Approximate values from a learned model for materials that may not exist (not simulated directly):

FeWO$_{3}$ [R-3]
functional: ML-r2SCAN+rVV10, quasi-harmonic to first order
average linear CTE at 300 K (r2SCAN): 6.2 ×10⁻⁶ K⁻¹

YTe$_{2}$S [Cmcm]
functional: ML-hybrid DFT (HSE06)
estimated bandgap energy: 0.00 eV

YHO [F-43m], neutral O vacancy, O-rich
functional: ML-DFT (r2SCAN)
formation energy E$_{f}$: 6.63 eV

ScInTeSe$_{2}$ [P-1], (010)-oriented surface
functional: ML-r2SCAN+rVV10
ionisation energy: 5.73 eV

strontium tungsten oxide [I4$_{1}$/a]
functional: ML-DFT (r2SCAN)
hole eff. mass: 4.0 m₀

BaSrIn$_{4}$Bi$_{4}$O$_{14}$ [P6$_{3}$/mmc]
functional: ML-DFT (r2SCAN)
hole eff. mass: 3.5 m₀

YZrTa12Ge4 [P-3m1]
functional: ML-DFT (r2SCAN)
shear modulus: 62 GPa

LaCoIrSi$_{2}$ [I-4m2]
functional: ML-DFT (r2SCAN)
plasma frequency: 3.72 eV